Approximate values from a learned model (not simulated directly):

Fr2GaF5 (space group P4/mmm, tetragonal) / ML-r²SCAN+rVV10 / mh: 5.1 mₑ
K6Ca3Br14 (space group P3, trigonal) / ML-r²SCAN+U+rVV10 / mh: 11.0 mₑ
Th2SnO5 (space group P4/nmm, tetragonal) / ML-r²SCAN / mh: 1.02 mₑ
GaMo4S8 (space group P-1) / ML-r²SCAN / mh: 4.1 mₑ
Sr3Al6B12Te6S8 (space group Cccm, orthorhombic) / ML-r²SCAN+rVV10 / mh: 0.74 mₑ
Ca2Mg2AsP2 (space group C2/m) / ML-r²SCAN / mh: 0.67 mₑ
niobium(V) fluoride (space group C2/m, monoclinic) / ML-r²SCAN+rVV10 / mh: 14.9 mₑ
CsTaGeS5 (space group P-1) / ML-r²SCAN / mh: 1.93 mₑ
Ba2Ca2CdPdCl12 (space group P-31c, trigonal) / ML-r²SCAN+rVV10 / mh: 16.6 mₑ
CsBiHP3O10 (space group P-1, triclinic) / ML-r²SCAN / mh: 6.4 mₑ
K3RhCl6 (space group P21/c) / ML-r²SCAN+rVV10 / mh: 14.5 mₑ
yttrium thiophosphate (space group I4_1/acd, tetragonal) / ML-r²SCAN / mh: 1.88 mₑ
Ba4Sr3Ca9Zr16O48 (space group Pm, monoclinic) / ML-r²SCAN / mh: 3.9 mₑ
KScMnSe3 (space group Cmcm, orthorhombic) / ML-r²SCAN+rVV10 / mh: 2.08 mₑ
BaAlAsSe4 (space group P2_1/m, monoclinic) / ML-r²SCAN+rVV10 / mh: 1.07 mₑ
CaZrSi2O7 (space group Ccce, orthorhombic) / ML-r²SCAN+rVV10 / mh: 2.56 mₑ
NaSrAuSe2 (space group P2/c, monoclinic) / ML-r²SCAN+rVV10 / mh: 0.96 mₑ
Zr2PON (space group P3m1) / ML-r²SCAN+rVV10 / mh: 0.67 mₑ
Cs2SO3 (space group P-1) / ML-r²SCAN / mh: 7.9 mₑ
SiSeO (space group C2/m, monoclinic) / ML-r²SCAN+rVV10 / mh: 1.31 mₑ
Sr8Zr7VO24 (space group P-1, triclinic) / ML-r²SCAN / mh: 14.7 mₑ
(Cl3)(AsF6) (space group I4_1/a, tetragonal) / ML-r²SCAN+rVV10 / mh: 17.0 mₑ
Gd3AcO3N2 (space group I222) / ML-r²SCAN / mh: 1.48 mₑ
rubidium dichloroiodate (space group Fddd, orthorhombic) / ML-r²SCAN+rVV10, averaged at 300 K / average hole effective mass: 2.29 mₑ